Estimated by a model fitted to DFT

Q: What does ML-predicted r2SCAN+rVV10 give for NbTe4 (111)/V (100)?
A: The interfacial work of separation is 3.1 J/m².

Task: estimate the ML-predicted r2SCAN+rVV10 result for hexagonal BN (0001)/RbI (100).
Answer: interfacial work of separation 0.2 J/m²

Task: estimate the ML-predicted r2SCAN+rVV10 result for the interface between NiAl (110) and C-terminated Ti3AlC (111) (antiperovskite structure) (remark: this method has passed no lab check, and failed one on pairs that react).
Answer: interfacial work of separation 3.7 J/m²

Task: estimate the ML-predicted r2SCAN+rVV10 result for Nb3B4 (001)/NiSi (001).
Answer: interfacial work of separation 4.1 J/m²

Q: What does ML-predicted r2SCAN+rVV10 give for Pm-3m Pd3Sn(111) on Fm-3m SrCl2(111) (remark: this method failed a lab check: work of separation)?
A: The interfacial work of separation is 0.5 J/m².

Q: What does ML-predicted r2SCAN+rVV10 give for the interface between Ru (0001) and NiGe (210) (MnP structure) (remark: this method has passed no lab check, and failed one on pairs that react)?
A: The interfacial work of separation is 3.4 J/m².

Task: estimate the ML-predicted r2SCAN+rVV10 result for GaGeTe (0001)/Ag2BaGeS4 (001).
Answer: interfacial work of separation 0.3 J/m²

Q: What does ML-predicted r2SCAN+rVV10 give for SrO2 (001)/InNbO4 (010)?
A: The interfacial work of separation is 1 J/m².

Q: What does ML-predicted r2SCAN+rVV10 give for TaB (010)/AlGaN2 (010) [wurtzite (10-10)] (remark: this method failed a lab check: work of separation)?
A: The interfacial work of separation is 3.5 J/m².

Task: estimate the ML-predicted r2SCAN+rVV10 result for ZrRu (100)/InP (100) (remark: this method failed a lab check: work of separation).
Answer: interfacial work of separation 3.5 J/m²

Q: What does ML-predicted r2SCAN+rVV10 give for Ir3Ge7 (110)/Al (110)?
A: The interfacial work of separation is 2.3 J/m².

Q: What does ML-predicted r2SCAN+rVV10 give for Nb4N5 (100)/PrBr3 (11-20) (remark: this method failed a lab check: work of separation)?
A: The interfacial work of separation is 0.7 J/m².

Task: estimate the ML-predicted r2SCAN+rVV10 result for LiO (10-12)/MnO (100).
Answer: interfacial work of separation 1.8 J/m²

Q: What does ML-predicted r2SCAN+rVV10 give for Lu (10-11)/LaZn5 (0001)?
A: The interfacial work of separation is 2.9 J/m².

Task: estimate the ML-predicted r2SCAN+rVV10 result for Os (0001)/CaZn2P2 (0001) (remark: this method failed a lab check: work of separation).
Answer: interfacial work of separation 2.2 J/m²

Q: What does ML-predicted r2SCAN+rVV10 give for GaAs (100)/PrOCl (001)?
A: The interfacial work of separation is 0.5 J/m².